At the ML model of the study of adsorption in HSE06 (starting from r2SCAN's structures) level, orthorhombic La6Ti4Sc(1 3 0) in Cmcm shows a HSE06 ΔE_ads(O) of -3.44 eV.